Approximate values from a learned model for possibly hypothetical materials (not first-principles results).

Compound, Symmetry, System, Theory, Remark, Result
Rb9Al4H27Ru2Rh6, Cm, -, ML-r2SCAN+rVV10, -, "isotopically pure average lattice thermal conductivity at 300 K (r2SCAN, BTE) 1.1 W/(m·K)"
SnSr2S4, "Ama2, No. 40", nitrogen substituting for sulfur (N_S), ML-r2SCAN+rVV10 with HSE06 band edges, further charges may be stable, transition level ε(0/-) measured from the VBM 1.4 eV